Estimated by a model fitted to DFT

Crystal, Functional, Remark, Result
R-3m PtCoO2(01-12) on P21212 Pd7Se4(010), ML-r²SCAN+rVV10, -, work per unit area to separate the interface into two free surfaces 1.56 J m⁻²
Zr(0001) on TaN-ended TaN(10−11) (tungsten carbide structure), ML-r²SCAN+rVV10, "this method has passed no lab check, and failed one on pairs that react", reversible work per unit area to separate the interface into two free surfaces 4.55 J m⁻²
hexagonal La(0001)/trigonal Nd2O2Se(01-11), ML-r²SCAN+rVV10, this method failed a lab check: work of separation, work per unit area to separate the interface into two free surfaces 1.32 J m⁻²
monoclinic Pt3Si(10-1)/rhombohedral LiRhO2(10-14), ML-r²SCAN+rVV10, this method failed a lab check: work of separation, work per unit area to separate the interface into two free surfaces 2.18 J m⁻²
Fd-3m LaPt2(111) on P4/mmm TaRu(110), ML-r²SCAN+rVV10, -, work per unit area to separate the interface into two free surfaces 3.57 J m⁻²
P6/mmm TiB2(0001) on P-3m1 HfS2(0001), ML-r²SCAN+rVV10, this method failed a lab check: work of separation, work per unit area to separate the interface into two free surfaces 2.55 J m⁻²
Pm-3m ScPd3(111) on F-43m CdTe(111)B, ML-r²SCAN+rVV10, this method failed a lab check: work of separation, work per unit area to separate the interface into two free surfaces 1.58 J m⁻²
Pm-3m YbHg(111) on P63/mmc Ta2GaC(0001), ML-r²SCAN+rVV10, -, work per unit area to separate the interface into two free surfaces 2.59 J m⁻²
cubic BaMoO3(110)/monoclinic In6S7(100), ML-r²SCAN+rVV10, this method failed a lab check: work of separation, work per unit area to separate the interface into two free surfaces 1.3 J m⁻²
Ni2Si(100)/Ni(111) interface, ML-r²SCAN+rVV10, "this method has passed no lab check, and failed one on pairs that react", reversible work per unit area to separate the interface into two free surfaces 3.96 J m⁻²
R-3m HgIn(01-12) on R-3 ZnSnF6(01-12), ML-r²SCAN+rVV10, this method failed a lab check: work of separation, work per unit area to separate the interface into two free surfaces 0.53 J m⁻²
cubic TiPtGe(110)/cubic Na2Se(110), ML-r²SCAN+rVV10, -, work per unit area to separate the interface into two free surfaces 1.17 J m⁻²
cubic CoCr2O4(110)/cubic TlBr(110), ML-r²SCAN+rVV10, -, work per unit area to separate the interface into two free surfaces 0.67 J m⁻²
scheelite-type CaZnF4(101)/hexagonal CdS(11-20), ML-r²SCAN+rVV10, -, work per unit area to separate the interface into two free surfaces 0.6 J m⁻²
hexagonal Tc(10-10)/cubic CoSi(110), ML-r²SCAN+rVV10, -, work per unit area to separate the interface into two free surfaces 4.27 J m⁻²
cubic ZnGa2O4(110)/cubic Xe(110), ML-r²SCAN+rVV10, -, work per unit area to separate the interface into two free surfaces 0.29 J m⁻²